Estimates, from a fitted model

# ML-estimated lattice parameter c [Å]; ML-estimated Debye θ [kelvin]; ML-estimated formation energy [eV atom⁻¹]; ML-estimated thermal conductivity [W m⁻¹ K⁻¹]; ML-estimated H_V [HV]
R-3m Gd2SnI2, 22.10 160 -1.3 1.2 160
SbF5 (P63/mmc, no. 194), 7.43 220 -2.3 2.4 140
CeGd (R-3m, no. 166), 14.48 150 -0.08 7.7 51
R-3m LiNiS2, 11.99 340 -0.8 4.2 230
NdCo6Si6 (P6/mmm, no. 191), 7.04 580 -0.57 21 1300
K2Pb(SeO3)2 (R-3m, no. 166), 17.67 240 -1.4 1.0 160
I4/mmm Sr8Y4H2O, 13.18 180 -0.53 0.9 110
PbBi0.86Sb1.14Te4 (R-3m, no. 166), 44.70 160 -0.21 0.9 60
CeAl3Ni2 (P6/mmm, no. 191), 3.870 420 -0.62 24 900
P-62m PrPdAg, 4.536 190 -0.59 16 320
Ti2.708Ge1.232Ir0.0588Pd0.0012 (P63/mmc, no. 194), 4.996 450 -0.64 9 1000
CuSb (P63/mmc, no. 194), 6.23 250 -0.04 42 260
LaNi3B2 (P6/mmm, no. 191), 4.844 460 -0.45 26 1100
Nb0.92Ti0.08S2 (P-3m1, no. 164), 11.65 310 -1.2 5.8 380
P63/mmc Sr2B2AsH3F18, 10.44 260 -2.8 1.1 150
Dy2Ni1.94Cd0.99Si0.01 (P4/mbm, no. 127), 3.914 240 -0.42 19 400
MgSi4Ir3 (P63/m, no. 176), 5.86 350 -0.65 6.4 1100
RbMn(CN)4 (I41/a, no. 88), 10.33 220 -0.03 2.2 220
SmInS2O (P4/nmm, no. 129), 13.42 280 -2.0 1.9 380
PdNbAg4 (P-3m1, no. 164), 6.90 260 -0.01 34 290
Yb3FeGaSe7 (P63, no. 173), 6.49 210 -1.4 1.0 330
Sc3Sn (P63/mmc, no. 194), 6.14 320 -0.59 5.4 320
Ga8SiOs4 (I41/acd, no. 142), 11.97 330 -0.27 4.9 800
S3Pr(NiP)8 (I4/mmm, no. 139), 9.86 420 -0.68 14 687